According to ML-r²SCAN, the point defect V_N^{×} in orthorhombic AuY3N (Imma) (N-rich) has a formation energy of 4.2 eV. At the ML-GGA-PBEsol level, a neutral O vacancy in Li4ZrO4 (Cmcm) (O-rich) shows a formation energy of 6.5 eV. At the ML-r²SCAN+rVV10 level, a neutral Mg vacancy (VMg) in monoclinic MgBiAgSe$_{3}$ (magnesium bismuth silver selenide) (P2$_{1}$/m) (in the magnesium-rich limit) shows a formation energy of 3.5 eV. At the ML-r²SCAN level, a neutral Zn vacancy (VZn) in rhombohedral ZnGeO$_{3}$ (zinc metagermanate) (R$\bar{3}$) (in the zinc-rich limit) shows a formation energy of 6.8 eV. According to ML-r²SCAN, a neutral Al vacancy in Fe2AlSn (P4/mmm) (Al-rich) has a formation energy of 1.2 eV. According to ML-r²SCAN, a neutral Ge vacancy (VGe) in rhombohedral PbGe(BO$_{3}$)$_{2}$ (R$\bar{3}$) (in the germanium-rich limit) has a formation energy of 10.9 eV. At the ML-r²SCAN level, a neutral Ir vacancy (VIr) in orthorhombic La$_{2}$NiIr$_{2}$ intermetallic (Immm) (in the iridium-rich limit) shows a formation energy of 1.5 eV. At the ML-r²SCAN level, a neutral Ir vacancy in Ir (Fm-3m) (Ir-rich) shows a formation energy of 1.9 eV. According to ML-r²SCAN, a neutral N vacancy (VN) in orthorhombic Be$_{9}$Nb$_{8}$CrN$_{16}$ (beryllium niobium chromium nitride) (Pmc2$_{1}$) (in the nitrogen-rich limit) has a formation energy of 2.5 eV. At the ML-r²SCAN level, a neutral Nb vacancy (VNb) in cubic Nb$_{9}$Ni$_{2}$Pt intermetallic (Pm$\bar{3}$n) (in the niobium-rich limit) shows a formation energy of 2.3 eV. According to ML-r²SCAN, a neutral H vacancy in Na2MgInH8Ru (P-1) (H-rich) has a formation energy of 0.7 eV. According to ML-r²SCAN+U, a neutral O vacancy in CrSnGeO6 (P42nm) (O-rich) has a formation energy of 2.8 eV. At the ML-r²SCAN level, a neutral Cu vacancy (VCu) in cubic Cu$_{9}$Al$_{8}$Si$_{8}$ (copper aluminum silicide) (F$\bar{4}$3m) (in the copper-rich limit) shows a formation energy of 0.3 eV. At the ML-r²SCAN level, the point defect V_B^{×} in monoclinic CuDy2B8O16 (P21/c) (B-rich) shows a formation energy of 9.3 eV. According to ML-r²SCAN, a neutral W vacancy (VW) in rhombohedral AgInW$_{2}$O$_{8}$ (silver indium tungstate) (R$\bar{3}$c) (in the tungsten-rich limit) has a formation energy of 13.1 eV. According to ML-r²SCAN, a neutral Zn vacancy (VZn) in cubic CoNiZn$_{2}$ intermetallic (Fm$\bar{3}$m) (in the zinc-rich limit) has a formation energy of 1.6 eV. At the ML-r²SCAN+rVV10 level, a neutral As vacancy (VAs) in tetragonal ZnGeAs$_{2}$ (zinc germanium arsenide) (I$\bar{4}$2d) (in the arsenic-rich limit) shows a formation energy of 2.3 eV. At the ML-GGA-PBEsol level, a neutral O vacancy (VO) in rhombohedral Pb$_{4}$PtBi$_{3}$O$_{14}$ (lead platinum bismuth oxide) (R$\bar{3}$m) (in the oxygen-rich limit) shows a formation energy of 0.0 eV. At the ML-r²SCAN level, a neutral Cl vacancy in Sc3InCl2 (P63/mmc) (Cl-rich) shows a formation energy of 3.6 eV. At the ML-r²SCAN level, a neutral Ca vacancy (VCa) in cubic CaIrSi (calcium iridium silicide) (P2$_{1}$3) (in the calcium-rich limit) shows a formation energy of 3.5 eV. At the ML-r²SCAN level, a neutral O vacancy (VO) in orthorhombic Ir$_{2}$O$_{3}$ (iridium(III) oxide) (Pbcn) (in the oxygen-rich limit) shows a formation energy of 3.0 eV. According to ML-r²SCAN+U, a neutral Co vacancy (VCo) in rutile cobalt(II) fluoride (in the cobalt-rich limit) has a formation energy of 5.2 eV. According to ML-r²SCAN, a neutral Sn vacancy (VSn) in orthorhombic MnCoSn intermetallic (Pnma) (in the tin-rich limit) has a formation energy of 1.9 eV. According to ML-r²SCAN+rVV10, a neutral Ag vacancy (VAg) in tetragonal Y$_{5}$AgSi$_{4}$ (yttrium silver silicide) (I4/m) (in the silver-rich limit) has a formation energy of 1.0 eV. According to ML-r²SCAN, a neutral Ag vacancy (VAg) in monoclinic AgGaW$_{2}$O$_{8}$ (silver gallium tungsten oxide) (P2/c) (in the silver-rich limit) has a formation energy of 1.3 eV. According to ML-r²SCAN, a neutral O vacancy in Lu4MgO (C2/c) (O-rich) has a formation energy of 6.4 eV. At the ML-r²SCAN level, a neutral Cu vacancy (VCu) in tetragonal SrCu$_{2}$Si$_{2}$ (strontium copper silicide) (I4/mmm) (in the copper-rich limit) shows a formation energy of 1.2 eV. At the ML-r²SCAN level, a neutral Rh vacancy in NiRhCuLa (F-43m) (Rh-rich) shows a formation energy of 0.5 eV. At the ML-r²SCAN level, a neutral Te vacancy in Ta5Te6Se (P63cm) (Te-rich) shows a formation energy of 3.0 eV. At the ML-r²SCAN level, a neutral O vacancy (VO) in monoclinic GeSn$_{2}$O$_{6}$ (C2) (in the oxygen-rich limit) shows a formation energy of 2.8 eV. According to ML-r²SCAN, a neutral N vacancy (VN) in orthorhombic Hf$_{13}$Zr$_{21}$W$_{3}$N$_{40}$ (hafnium zirconium tungsten nitride) (Cmm2) (in the nitrogen-rich limit) has a formation energy of 0.7 eV. At the ML-r²SCAN level, a neutral N vacancy in LiUN2 (I41/amd) (N-rich) shows a formation energy of 3.5 eV.